Estimated by a model fitted to DFT

surrogate HSE06 predicts that the nearest-neighbour configuration of a single Ni interstitial and one Si atom in place of a host Ga atom in wurtzite GaN (remark: shallow levels aren't counted) has a +2/+1 level, VBM-referenced of 1.23 eV. estimated HSE06 gives the nearest-neighbour configuration of one P atom in place of a host O atom and one Ge atom in place of a host Ga atom in β-Ga2O3 (remark: shallow levels aren't counted) a transition level above valence band (+2/0) of 2.06 eV. ML-predicted HSE06 predicts that Al on Hf's site next to interstitial Fe in monoclinic HfO2 (remark: shallow levels aren't counted) has a transition level for 0/-1 relative to the VBM of 4.03 eV. ML-HSE06 predicts that the O interstitial adjacent to one I atom in place of a host O atom in alpha-quartz SiO2 (remark: shallow levels aren't counted) has a +1/0 level, VBM-referenced of 3.51 eV. estimated HSE06 gives interstitial Na directly beside P on the Al sublattice in θ-Al2O3 (remark: shallow levels aren't counted) a ε(-1/-3) referenced to the valence band edge of 6.5 eV. estimated HSE06 predicts that a Sb_Hf substitution next to W on the Zr site in HfZrO4 [Pc] (an ordered alloy) (remark: shallow levels aren't counted) has a (+3/+2) level measured from the valence band maximum of 3.07 eV. estimated HSE06 gives a single W atom replacing Zr next to Be occupying one Zr site in monoclinic ZrO2 (remark: shallow levels aren't counted) a +2/0 thermodynamic level (from VBM) of 1.03 eV. surrogate HSE06 predicts that the Ca_Zn-Nb_Zn complex in B4 ZnO (remark: shallow levels aren't counted) has a location of ε(+2/+1) above the valence band edge of 2.04 eV.